Machine-learning estimates (not simulated directly):

Formula  Functional  Remark  Formation energy E_f [eV per atom]
amorphous Fe–Ca–P (51 at.% Fe, 38 at.% Ca and 11 at.% P)  ML-r2SCAN  a learned potential made the glass  -0.05